Estimates, from a fitted model

Columns: ML-estimated static dielectric constant ε_s; ML-estimated mean atomic volume [Å³/atom]; ML-estimated fundamental band gap [eV]; ML-estimated room-temperature thermal conductivity [W m⁻¹ K⁻¹]; ML-estimated highest optical phonon frequency [cm⁻¹]
SmTiPO6 [Pnma]: 18.4, 12.25, 3.55, 2.74, 1121
Nd2Mg2Mo4Se4O25: 12.1, 13.98, 3.29, 1.56, 985
RbTiMo2ClO8: 12.3, 17.77, 2.72, 1.87, 975
Sr2CaSn2O7 [P-42_1m]: 16.5, 13.74, 4.35, 2.13, 742
MgZrAs2O8 [P2/c]: 10.8, 12.37, 4.94, 4.36, 934
Sc2Ti2O7: 52, 11.09, 3.55, 3.24, 818
K8TiMo6O24: 9.0, 16.63, 3.46, 1.47, 976
Ga2NiH6PtO9: 9.0, 8.36, 2.92, 3.14, 2226
RbCa2Sb3O10: 13.7, 13.76, 3.95, 2.34, 838
CrBi3O6: 33.4, 14.87, 1.93, 1.40, 685
Ba4TiRu3O12: 47.8, 13.53, 0.45, 1.31, 736
Al0.94Ga0.06As: 10.4, 22.6, 2.24, 28.1, 383
CuS2V: 17.7, 15.61, 0.73, 1.65, 414
ordered K0.5Na0.5PO2: 6.1, 15.22, 5.65, 1.92, 1038
BaH10Cl4N2O: 6.5, 13.28, 6.15, 0.92, 2836
Co2LaSbO6: 17.0, 11.99, 2.19, 3.26, 706
Sr2TbTaO6: 25.5, 14.24, 4.47, 2.39, 797
Cs6HoFeO6: 11.5, 24.3, 2.41, 0.81, 571
Rb2ZnMo2O8: 6.7, 18.46, 4.18, 1.39, 939
Ba2P6O17: 7.4, 13.67, 7.67, 1.92, 1296
Ca5Ta3NbO15: 33.4, 12.59, 4.15, 1.53, 901
Pb0.7Cd0.3F2 [Fm-3m]: 23.3, 15.78, 5.38, 0.90, 379
Ba2Ta2O7: 39.6, 14.54, 4.04, 1.75, 855
HNO3: 4.28, 10.73, 4.77, 2.07, 2782
CBrI: 5.6, 30.2, 2.93, 2.06, 941
Ca5Ta4O15: 36.4, 12.55, 4.47, 1.84, 897
PbGeWO6: 34.5, 13.62, 3.56, 1.87, 938
CoBO3: 8.4, 8.10, 2.34, 22.8, 1287
Hf3Ge2IrPbO14: 25.3, 12.77, 2.14, 2.56, 897
Y3Pb4IO8: 25.4, 18.57, 2.95, 1.35, 625
YZrTaO6: 24.3, 12.33, 4.51, 3.03, 838
TlTaO3: 301, 14.30, 2.57, 3.76, 581